Surrogate-model predictions

When Fd-3m LaNi2(111) on Fd-3m ZrW2(111) is calculated with surrogate r²SCAN+rVV10, the W_sep is 4.23 J/m^2.
When I4/mcm Mo5Ge3(110) on I-42d CdSnAs2(110) is calculated with surrogate r²SCAN+rVV10 (remark: this method failed a lab check: work of separation), the W_sep is 2.42 J/m^2.
We ran surrogate r²SCAN+rVV10 on the PtSn₂(110) (Fm3̄m)/CdZnTe₂(100) (P4̄m2) [zincblende (110)] interface (remark: this method failed a lab check: work of separation) and found that its W_sep is 0.64 J/m^2.
We ran surrogate r²SCAN+rVV10 on the Cu(111) (Fm3̄m)/Hf₂S(101̄0) (P6₃/mmc) interface and found that its W_sep is 2.46 J/m^2.